## cubic FeSi (110) with a hexagonal Nb4AlC3 (0001) overlayer
ML-r2SCAN+rVV10 results
remark: this method failed a lab check
work of separation W_sep: 4.70 J m⁻²

## CuAu3ZnGa (#11)
ML-r2SCAN results
predicted band gap: 0.00 eV

## CaZn2Sb2 (P-3m1), (10-12) surface, from the bulk band edges
ML-HSE06 results
E_vac − E_VBM: 4.04 eV

## Ca2FeCo3As4 (#123)
ML-r2SCAN results
incompressibility: 85 GPa

## Na2AgAlP2(031) slab (#72)
ML-r2SCAN results
E_vac − E_VBM: 3.87 eV

## Pb4SiS5 (#1)
ML-HSEsol results
formation energy from the elements: -0.55 eV atom⁻¹

## C13H22SSi2 (P-1)
ML-r2SCAN+rVV10 results
formation energy from the elements: -0.12 eV atom⁻¹

## cubic AlSb (110) on top of tetragonal CuInTe2 (110)
ML-r2SCAN+rVV10 with HSE06 band edges results
VBO (film relative to the substrate): -0.01 eV

## rhombohedral GeSb2Te4 (0001) with a TaN (11-20) [P-62m] overlayer
ML-r2SCAN+rVV10 results
remark: this method failed a lab check
work of separation W_sep: 0.35 J m⁻²

## NiAlOP (#129)
ML-r2SCAN results
shear elastic modulus: 38.3 GPa

## InTaO4 (#13), magnesium substituting for indium
ML-DD-RSH-CAM results
remark: further charges may be stable
E(+1/0) - E_VBM: 1.26 eV

## a-Co0.55Ni0.28Ta0.17
ML-r2SCAN results
remark: a learned potential made the glass
formation energy E_f: 0.03 eV atom⁻¹

## amorphous Al61Si20Sc19 oxide
ML-r2SCAN results
remark: a learned potential made the glass
predicted band gap Eg including band-tail states: 4.29 eV

## tetragonal CuAlS2 (110) on top of tetragonal MgGeP2 (001)
ML-r2SCAN+rVV10 with HSE06 band edges results
VBO (film relative to the substrate): -0.42 eV

## glassy Te0.78As0.17Y0.05
ML-r2SCAN with HSE06's shift results
remark: a learned potential made the glass; this method failed a lab check
predicted E_Tauc: 0.64 eV

## orthorhombic MgGeN2 (010) with a cubic Ta (110) overlayer
ML-r2SCAN+rVV10 results
remark: this method failed a lab check
work of separation W_sep: 3.19 J m⁻²

## glassy Nb0.7Ge0.17Se0.13
ML-r2SCAN+rVV10 results
remark: a learned potential made the glass
formation energy E_f: -0.33 eV atom⁻¹

## amorphous SiO2/HfO2 with a mixed-oxide dipole layer (50% Mg, 50% Sc, 3.6×10¹⁴ cations/cm²)
ML-r2SCAN results
remark: a learned potential made the glass; this method failed a lab check; the HfO2 is largely crystalline
threshold-voltage change (ΔVTH): -0.256 V

## glassy zirconium potassium oxynitride (K/(Zr+K) = 0.37, N/(N+O) = 0.44)
ML-r2SCAN+rVV10 results
remark: a learned potential made the glass
formation energy E_f: -2.37 eV atom⁻¹

## Cu5Ni6Te2AsS6 (R3m)
ML-r2SCAN results
plasma frequency: 2.47 eV

## BaHg3S4 (#121)
ML-r2SCAN+rVV10 results
shear elastic modulus: 10.8 GPa

## glassy Se0.43As0.28Si0.21Ga0.08
ML-r2SCAN+D3 results
remark: a learned potential made the glass
energy of formation: -0.22 eV atom⁻¹

## In6AsP5(10-12) slab (#156)
ML-r2SCAN+rVV10 results
E_surf: 0.81 J m⁻²

## Ru (#194), dilute solid solution of molybdenum
ML-r2SCAN results
solution energy relative to the elemental solute: -0.24 eV